phosphorus mononitride (No. 62) was studied in ML-DFT (r2SCAN), where its predicted band gap equals 1.7 eV.
Within ML-r²SCAN+rVV10, CrLiP₂S₈Zr (No. 2) is found to have a predicted band gap of 1.4 eV.
Dy2AlSi (Amm2) was studied in ML-DFT (r2SCAN) (remark: 4f levels left out), where its predicted band gap equals 0.0 eV.
Within ML-DFT (r2SCAN), B₄GeO₇ (No. 13) is found to have a predicted band gap of 4.4 eV.